| Compound | Space group | Theory | Resistivity at 300 K [μΩ cm] |
|---|---|---|---|
| ScAs | P63/mmc | ML-r²SCAN | 27.0 |
| Ag2CaLiSb2 | #164 | ML-r²SCAN | 31.6 |
| PdPtAgAl | P4mm | ML-r²SCAN | 4.48 |
| Al2Ba3Ir3 | #189 | ML-r²SCAN | 71 |
| AgCaHf8YZn8 | #70 | ML-PBEsol | 80 |
| C3NTi3V | #221 | ML-r²SCAN | 30.5 |
| BrI3Sr4 | #221 | ML-PBEsol | 38.7 |
| CuNb4Rh13 | #64 | ML-r²SCAN | 22.8 |
| RuRh3Be16Al4 | P-43m | ML-r²SCAN | 19.9 |
| C2CoSc | #38 | ML-r²SCAN | 43.3 |
| C10Mg2Ti8W3 | #1 | ML-r²SCAN | 60 |
| BiRuZr | #216 | ML-r²SCAN | 64 |
| BaIn5Pt2 | #71 | ML-PBEsol with spin–orbit coupling | 18.0 |
| P2Pd2Sr | #14 | ML-r²SCAN | 46 |
| ScIr2Si2 | I4/mmm | ML-r²SCAN | 21.0 |
| As15CuRhV2 | #44 | ML-r²SCAN | 134 |